Estimates for ideal, clean interfaces

compound & functional & remark & work of separation [J/m²] \\
\hline
ZrRh3 (100)/KI (100) & ML-r2SCAN+rVV10 & this method failed a lab check: work of separation & 0.8 \\
Hf5Ge3 (0001)/Hf5Si3 (0001) & ML-r2SCAN+rVV10 & - & 4.6 \\
Bi3Se4 (0001)/AlP (110) & ML-r2SCAN+rVV10 & this method failed a lab check: work of separation & 0.9 \\
BiCuS2 (001)/MgGeP2 (001) & ML-r2SCAN+rVV10 & - & 0.9 \\